Estimates, from a fitted model

Columns: ML-estimated energy gap [eV]; ML-estimated formation enthalpy [eV/atom]; ML-estimated volume per atom [Å³/atom]
K<sub>5</sub>TiAs<sub>3</sub>, 1.04 -0.68 31.8
Ga2Cd9C4Cl8, 2.46 -0.50 22.4
Ca<sub>3</sub>Gd<sub>2</sub>(SbS<sub>4</sub>)<sub>4</sub>, 1.73 -1.1 23.3
Na<sub>2</sub>In<sub>0.1</sub>Yb<sub>1.9</sub>SiSe<sub>6</sub>, 1.95 -1.5 25.6
Cd<sub>0.99</sub>Zn<sub>0.01</sub>S (P6<sub>3</sub>mc), 2.45 -0.78 25.0
Cs<sub>2</sub>CoO<sub>2</sub> (I4/mmm), 2.41 -1.4 24.7
Be<sub>0.8</sub>Zn<sub>0.2</sub>O, 7.47 -2.9 7.76
GeSe<sub>6</sub>, 1.75 -0.12 27.6
Ca<sub>2</sub>ZrS<sub>4</sub>, 2.43 -2.1 24.2
Tb<sub>0.8</sub>Dy<sub>0.2</sub>FeO<sub>3</sub>, 1.97 -2.9 11.56
BaYCuS3 (Cmcm), 2.42 -2.0 22.9
K<sub>0.02</sub>Rb<sub>0.98</sub>YbP<sub>4</sub>O<sub>12</sub>, 4.04 -2.8 14.02
As2Mn0.1Os0.9, 0.72 -0.28 16.88
Tl<sub>2</sub>SCl<sub>6</sub>, 2.61 -0.68 26.8
Sn<sub>0.15</sub>Te<sub>0.85</sub>I<sub>4</sub>, 1.31 -0.16 43.4
In<sub>1.5</sub>Cu<sub>0.32</sub>Se<sub>2.68</sub> (P1), 1.13 -0.59 27.0
Sr<sub>3</sub>Ti<sub>6</sub>N<sub>4</sub>O<sub>9</sub>, 1.97 -2.8 12.06
EuTeO<sub>4</sub> (I4<sub>1</sub>/a), 2.71 -2.3 13.58
Ga<sub>0.64</sub>Cu<sub>0.5</sub>Se<sub>3.36</sub>, 1.36 -0.34 24.9
K2RuCl0.6Br5.4, 1.44 -1.2 30.5
Co<sub>0.9</sub>Ni<sub>0.1</sub>As<sub>2.92</sub>, 0.31 -0.24 17.07
Cs2VCuS4, 1.80 -1.1 29.3
Si<sub>0.91</sub>Mg<sub>0.09</sub>, 0.94 -0.01 18.87
ZnH<sub>10</sub>C<sub>3</sub>, 6.36 -0.08 9.95